These calculated values have been blurred a little, so none is exact.

Checked the approximate r²SCAN grain boundary segregation free energy for Ta alloyed with F (T = 750 K) and got about -1.35 eV.
Next is Al alloyed with Re (T = 550 K), where approximate r²SCAN puts the grain boundary segregation free energy at about -0.50 eV.
This section concerns Ni alloyed with Cl (T = 750 K), whose grain boundary segregation free energy in approximate r²SCAN is -0.9 eV.
Within approximate r²SCAN, the grain boundary segregation free energy for Pd alloyed with Hg (T = 450 K) comes to -0.14 eV.
Approximate r²SCAN puts the grain boundary segregation free energy for Au alloyed with Ba (T = 550 K) at about -1.71 eV.
Approximate r²SCAN grain boundary segregation free energy for Ti alloyed with Nb (T = 600 K): -0.34 eV.
Applied to Au alloyed with Mn (T = 750 K), approximate r²SCAN gives the grain boundary segregation free energy as -0.17 eV.
The approximate r²SCAN grain boundary segregation free energy for Cu alloyed with Ba (T = 650 K) is about -2.25 eV.
The table lists the approximate r²SCAN grain boundary segregation free energy for Mo alloyed with Fe (T = 800 K) as about -0.76 eV.
Density functional theory with approximate r²SCAN puts the grain boundary segregation free energy for Ag in Cu at 450 K at about -0.4 eV.
